Estimates from a network trained on simulations for possibly hypothetical materials (not first-principles results)

two-layer FeAs2S4 was studied in ML-r2SCAN+rVV10 (remark: this method failed a lab check), where its work of separation equals 0.305 J/m².
P63mc ZnO(11-20) on F-43m SiGe(110) was studied in ML-r2SCAN+rVV10 with HSE06 band edges, where its valence offset (film less substrate) equals -2.42 eV.
Within ML-r2SCAN+rVV10, the (11-20) face of BaSrPt in R3m is found to have a surface energy of 0.51 J/m2.
K2Rb2RuO4 in C2/m was studied in ML-r2SCAN meta-GGA, where its formation energy equals -1.40 eV/atom.